Estimates, from a fitted model

Columns: ML-estimated energy gap [eV]; ML-estimated T_m [K]; ML-estimated Debye temperature [kelvins]; ML-estimated bulk modulus [GPa]; ML-estimated formation enthalpy [eV/atom]
monoclinic La4CuO7 (C2/m) is 2.15, 2200, 370, 120, -3.28
KCdSb is 0.33, 1000, 180, 25, -0.46
Ca2ZnBr2O2 is 4.49, 1300, 290, 44, -2.54
Cs2GaAgCl6 is 3.95, 680, 170, 24, -1.70
Cu2HgSn0.24Ge0.76S4 is 1.28, 1200, 260, 73, -0.38
TlCdAsS3 is 2.19, 780, 170, 27, -0.43
SnNiAg2Se4 is 0.85, 900, 170, 45, -0.28
Li2GeSeO6 is 4.89, 1100, 520, 80, -1.67
Y0.7Sc0.3H3 is 2.39, 1300, 560, 78, -0.60
orthorhombic AlMgRhO4 (Imma) is 2.73, 2000, 600, 190, -2.48
Al0.77In0.23As0.92Sb0.08 is 1.88, 1500, 330, 70, -0.49
KZn2BO3F2 is 6.00, 1100, 310, 35, -2.47
Ca3MnS5 is 1.93, 1500, 330, 58, -1.85
CsBrO is 3.07, 610, 120, 14, -1.24
CsLi2CoCl5 is 3.81, 730, 200, 19, -1.81
Sc4N2S3 is 2.10, 2100, 450, 90, -2.16
KCr2FeO5 is 1.60, 1800, 470, 120, -2.14
Rb2SrO2 is 3.73, 1300, 240, 40, -1.94
Pd0.1Pt0.9S2 is 0.82, 1300, 250, 50, -0.35
In6Si2Ag4HgSe16 is 1.52, 1100, 180, 37, -0.50
Ga0.52K1.48S2.5 is 2.83, 890, 220, 21, -1.12
Tl2Ge0.25Sn0.75As2Se6 is 1.17, 660, 150, 23, -0.30
Li0.8Ag0.2CrP2O7 is 3.08, 1400, 550, 73, -2.47
K2BaS2 (Ibam) is 3.57, 1400, 230, 27, -1.74
Li0.315Rb0.035CoS2 is 0.78, 1200, 350, 66, -0.62
NaYMo2O8 is 3.88, 1400, 370, 90, -2.53
La3Ga0.1In0.9Ge0.5S7 is 2.57, 1600, 280, 59, -1.85
monoclinic Y1.98Gd0.02Ag0.3O2.92 (C2/m) is 4.72, 2200, 450, 140, -3.64
Ba3AuS4I is 2.18, 1400, 180, 36, -1.68
SnSe0.7O0.3 is 0.92, 970, 200, 32, -0.69
Cu2WO0.4S3.6 is 2.13, 1000, 220, 26, -0.57
Cs3Bi2Sb2As3S12 is 1.60, 860, 180, 21, -0.56